Surrogate-model predictions

F-43m AlAs(100) on R-3m RbLaS2(10-14) by estimated r²SCAN+rVV10 => work of separation 0.81 J/m²
cubic Mo<sub>3</sub>Si(111)/cubic LaPb<sub>3</sub>(111) interface by estimated r²SCAN+rVV10 => work of separation 2.54 J/m²
P63/mmc Ti(10-10) on I4/mmm Ca4As2O(103) by estimated r²SCAN+rVV10 (remark: this method failed a lab check: work of separation) => work of separation 2.13 J/m²
film of Y(0001) on rutile-structured TiO<sub>2</sub>(101) by estimated r²SCAN+rVV10 (remark: this method failed a lab check: a work of adhesion's change between two substrates) => work of separation 3.13 J/m²
Fm-3m Th(111) on Pbcn Mo2C(101) by estimated r²SCAN+rVV10 => work of separation 3.91 J/m²
orthorhombic Ti<sub>6</sub>Ge<sub>5</sub>(010)/orthorhombic Cs<sub>2</sub>S<sub>3</sub>(010) interface by estimated r²SCAN+rVV10 (remark: this method failed a lab check: work of separation) => work of separation 0.79 J/m²
hexagonal Ti<sub>2</sub>AlC(0001)/cubic LaPb<sub>3</sub>(111) interface by estimated r²SCAN+rVV10 => work of separation 2.76 J/m²
trigonal Ag<sub>2</sub>F(10-10)/cubic CrN(100) interface by estimated r²SCAN+rVV10 (remark: this method failed a lab check: work of separation) => work of separation 2.32 J/m²
α-Ge<sub>3</sub>N<sub>4</sub>(10-10)/cubic Ag<sub>2</sub>O(110) interface by estimated r²SCAN+rVV10 => work of separation 1.95 J/m²
hexagonal Nb<sub>5</sub>N<sub>6</sub>(10-10)/rhombohedral LiPb(11-20) interface by estimated r²SCAN+rVV10 => work of separation 2.17 J/m²
cubic V<sub>3</sub>Sn(100)/CsCl-type YbPd(110) interface by estimated r²SCAN+rVV10 => work of separation 2.58 J/m²
orthorhombic BaSiN<sub>2</sub>(010)/α-CaF<sub>2</sub>(110) interface by estimated r²SCAN+rVV10 => work of separation 0.64 J/m²